The following values are all machine-learning estimates of the named functional's results, rather than calculations or measurements. Some random noise has been added.

Method: ML-estimated HSE06; property: complex binding energy (sum of the two neutral formation energies minus that of the neutral pair); structure: S substituting for O next to an extra O atom between lattice sites in HfZrO4; value: 0.7 eV.
As for a defect pair in GaP with Mo on the Ga sublattice next to an interstitial Ru atom, the neutral-state binding energy with ML-estimated HSE06 comes out at about 1.1 eV.
What does ML-estimated HSE06 give for the binding energy of a complex of an extra Cu atom between lattice sites and one Se atom in place of a host Si atom at nearest-neighbour separation in SiGe (remark: all defects neutral)? 0.19 eV.
The ML-estimated r2SCAN value of the interfacial segregation energy (energy at the preferred interface site, taking the semiconductor interior as zero) for a single Ti interstitial at the boundary between Si(001) and a film of Sr (remark: an idealized interface) is about -0.9 eV.
ML-estimated r2SCAN+rVV10 puts the relaxed separation work (lower of the values for leaving the impurity on the film or on the substrate) for B-type pentoxide-type Ta2O5(111) covered first with 3/4 ML of B and then with Cr(110) (remark: this method failed a lab check: a work of adhesion's change between two substrates) at 1.4 J/m².
Within ML-estimated HSE06, the defect-defect binding energy for one C atom in place of a host La atom and an interstitial Ta atom on neighbouring sites in hexagonal La2O3 (remark: all defects neutral) comes to 4.15 eV.
System: TaB(101) (CrB structure) covered first with H at a dose of 2.5e14 cm^-2 and then with Ag(111) (remark: not checked against measurements); functional: ML-estimated r2SCAN; separation energy per unit area (after relaxation, impurity kept on the side that minimizes the energy): 2.1 J/m2.
The ML-estimated HSE06 data give the pair binding energy (neutral charge states, negative if unbound) for one Li atom in place of a host Ti atom and one Ni atom in place of a host Ti atom on neighbouring sites in TiO2 (I41/amd) as about 0.4 eV.
The work of adhesion (energy per area to part the interface into relaxed surfaces, leaving the impurity where the energy is lower) obtained with ML-estimated r2SCAN+rVV10 for the Cu(111)-on-rock salt-type ZrC(001) interface carrying Cl at a dose of 1.1e15 cm^-2 (remark: this method has passed no lab check, and failed one on pairs that react) is 1.24 J/m².
Note that the ML-estimated r2SCAN best-site segregation energy (interface minus semiconductor interior) for a single Mn interstitial placed at the TiB (relaxed from COD 9008946)-on-Si(001) interface (remark: an idealized interface) is -2.4 eV.
When the Mo3Ge/Ge(111) interface with the Ru_i defect (remark: an idealized interface) is treated with ML-estimated r2SCAN, the interfacial segregation energy (energy at the preferred interface site, taking the semiconductor interior as zero) is -1.97 eV.
With the ML-estimated HSE06 functional, the pair binding energy (neutral charge states, negative if unbound) for the Fe_Zn substitutional defect immediately neighbouring substitutional As on the Se site in ZnSe works out to 2.4 eV.
